Surrogate-model predictions

Formula	Symmetry	System	Theory	Remark	Result
4H-carborundum	-	complex of Si-site vanadium and C-site In	ML-predicted HSE06	-	binding energy (positive if they attract) (In_C(-1) + vanadium_Si(-1) → In_C–vanadium_Si(-2)) 0 eV
theta-aluminum(III) oxide	-	In_Al–Fe_Al	surrogate HSE06	-	binding energy (positive if they attract) (Fermi level at mid-gap) 0.02 eV
ferroelectric orthorhombic hafnium(IV) oxide	-	Sr_Hf–I_O	ML-estimated HSE06	shallow levels aren't counted	transition level below conduction band (+3/+1) 4.99 eV
AlN (aluminium nitride)	-	Alᵢ–Lu_Al	ML-estimated HSE06	-	binding energy (positive if they attract) (Fermi level at the conduction band's bottom) 0.98 eV
ZrO₂ (zirconium(IV) oxide)	No. 137	diffusion of the Si_Zr-V_Zr complex, tetragonal, q=-4	surrogate HSE06	-	migration barrier 3.34 eV
GaN (gallium mononitride)	-	complex of the vanadium interstitial and Ga-site B	ML-predicted HSE06	shallow levels aren't counted	transition level above valence band (+3/+2) 1.51 eV